Estimates, from a fitted model

Each compound, then its ML-estimated formation enthalpy [eV/atom]
K3Te11 (Immm, orthorhombic): -0.38
Zr2Pd7 (C2/m, monoclinic): -0.79
strontium hexafluorosilicate (SrSiF6): -3.81
Sb12O29: -1.46
Li0.28K0.07CoO2: -1.36
Ba3Al2Te6: -1.39
Ca2Ge3O8: -2.50
K0.4Li3.6H8N4: -0.45